In1 O6 Sc3 (P21/m, monoclinic), (100) facet by ML-r2SCAN+rVV10 -> surface energy 1.34 J/m²
SrAu11 (I41/amd), (100) surface by ML-DFT (r2SCAN) -> surface energy 0.89 J/m²
BaCaSc2F10 (I4/mmm), (112) surface by ML-DFT (r2SCAN) -> surface energy 0.49 J/m²
As1 F2 Ti1 (Fm-3m, cubic), (111) facet by ML-DFT-PBEsol -> surface energy 0.13 J/m²
In4 O9 Sr3 (R32, rhombohedral), (10-11) facet by ML-DFT (r2SCAN) -> surface energy 1.07 J/m²
Hf6 Ti1 Zn1 (P-6m2, hexagonal), (21-32) facet by ML-DFT (r2SCAN) -> surface energy 2.02 J/m²
Ba3 Cu2 Pd2 (R-3m, rhombohedral), (0001) facet by ML-r2SCAN+rVV10 -> surface energy 0.29 J/m²
Be2 Ca1 Cl8 Mg1 (I-4, tetragonal), (100) facet by ML-DFT (r2SCAN) -> surface energy 0.21 J/m²